Compound, Functional, Remark, Density [g/cm³]
a-Si21.2Y17.1B3.3O29.2N29.2, ML-r2SCAN+rVV10, a learned potential made the glass, 3.9